formula	space group	method	result
LiH2AsO3	Pna21	ML-r2SCAN	size of hydrostatic d 4.3 pC/N
MnPdHg	P2_1/m, No. 11	ML-r2SCAN	states at Fermi level 0.36 per eV per atom